{"formula": "ordered K0.25Rb0.75Cl", "sg": "Pca2_1, No. 29", "xc": "ML-r2SCAN+rVV10", "electron DOS mass mde [m0]": 0.43}
{"formula": "F12Fr2In3K", "sg": "R-3m, No. 166", "xc": "ML-r2SCAN shifted to the HSE06 gap", "real refractive index (589 nm)": 1.48}
{"formula": "CuRh5Y6", "sg": "Cmmm, No. 65", "xc": "ML-r²SCAN", "atomization energy per atom [eV atom⁻¹]": 5.42}
{"formula": "CrCuRh2", "sg": "P-6m2, No. 187", "xc": "ML-r²SCAN", "λ × ρ0 [×10⁻¹⁶ Ω m²]": 11.5}
{"formula": "Al3RuY3", "sg": "C2/m, No. 12", "xc": "ML-r²SCAN", "reflectivity at 450 nm [%]": 48.9}
{"formula": "MgN6Ti3Zr2", "sg": "C2/m, No. 12", "xc": "ML-r²SCAN", "root-mean-square Fermi velocity [×10⁵ m/s]": 4.89}
{"formula": "Ag2S6Y2Zr", "sg": "P-31m, No. 162", "case": "at 300 K", "xc": "ML-r²SCAN", "thermal-conductivity-weighted median phonon group velocity [km/s]": 2.10}
{"formula": "Fe23PbO24", "sg": "P-1", "xc": "ML-r2SCAN+U", "Young's modulus E [GPa]": 164}